Task: estimate the ML-r2SCAN+rVV10 result for orthorhombic trithallium lead pentabromide.
Answer: conduction-band effective mass 1.05 m_e

Task: estimate the ML-r2SCAN+rVV10 result for Bi2H8C12N3OF9 (P-1).
Answer: conduction-band effective mass 4.2 m_e

Q: What does ML-r²SCAN give for SrHgCr2O8 (R-3, #148)?
A: The conduction-band effective mass is 3.5 m_e.

Q: What does ML-r²SCAN give for Sr9Ce6W3N20 (Pmn2_1, #31)?
A: The conduction-band effective mass is 24.9 m_e.

Task: estimate the ML-r2SCAN+rVV10 result for LiAgAl2Te4 (Pc, #7).
Answer: conduction-band effective mass 0.38 m_e

Q: What does ML-r2SCAN+rVV10 give for HgSn2I4 (R-3m, #166)?
A: The conduction-band effective mass is 0.37 m_e.

Task: estimate the ML-r²SCAN result for Ca2Zr3Sc2O11 (Pban, #50).
Answer: conduction-band effective mass 2.29 m_e

Task: estimate the ML-r2SCAN+U result for RbU(BO3)2 (R-3, #148).
Answer: conduction-band effective mass 2.32 m_e

Q: What does ML-r2SCAN+U give for Rb2CuCl3F (P-1)?
A: The conduction-band effective mass is 21.7 m_e.

Task: estimate the ML-r²SCAN result for Sr2Nb3O8 (P-1, #2).
Answer: conduction-band effective mass 4.0 m_e

Q: What does ML-r2SCAN+rVV10 give for NaIn3PH13C16Br2 (P-1, #2)?
A: The conduction-band effective mass is 0.96 m_e.

Q: What does ML-r²SCAN give for Y6Be2Sb4Se17 (P3, #143)?
A: The conduction-band effective mass is 0.85 m_e.

Q: What does ML-r²SCAN give for Ca4TiO6 (R-3c)?
A: The conduction-band effective mass is 3.3 m_e.

Q: What does ML-r²SCAN give for BeCdSi2As4 (I-4, #82)?
A: The conduction-band effective mass is 0.38 m_e.

Task: estimate the ML-r²SCAN result for ordered Sc2Se1.5S1.5 (C2/c, #15).
Answer: conduction-band effective mass 0.72 m_e

Q: What does ML-r²SCAN give for Ba2MgB2S6 (R-3m, #166)?
A: The conduction-band effective mass is 0.77 m_e.